Estimates, from a fitted model

# ML-estimated forbidden gap [electronvolts]; ML-estimated Debye temperature [K]
Eu$_{3.9}$Sc$_{0.1}$Br$_6$O (P6$_3$mc, hexagonal) = 2.8 171
AlTe = 2.1 199
K$_2$SrGeTe$_4$ = 1.5 151
Co$_5$H$_2$S$_4$ = 0.68 378
LiCdInSe$_3$ = 2.4 202
Ba$_{0.3528}$Sr$_{1.4112}$H$_{2.529}$I (P$\bar{3}$m1, trigonal) = 3.1 239
Rb$_2$Hg$_3$Se$_4$ = 2.0 130
CaSn$_4$(CoS$_4$)$_3$ = 1.1 314
Tl$_3$In$_9$Sb$_6$H$_4$S$_8$ = 0.8 173
Cs$_{0.93}$Rb$_{0.07}$SnI$_3$ = 1.3 117
Ba$_{0.9}$Sr$_{0.1}$ClF = 7.8 254
Cs$_{1.8}$K$_{0.2}$NaScI$_6$ = 3.0 120
Cs$_{1.3}$Li$_{0.7}$Re$_3$H$_3$C$_3$S$_4$O$_6$ = 2.8 200
AlFe(ScO$_3$)$_2$ = 2.5 670
PrHgCuS3 = 1.8 232
SnS0.134Se0.536O0.3I0.03 (Pnma) = 1.1 189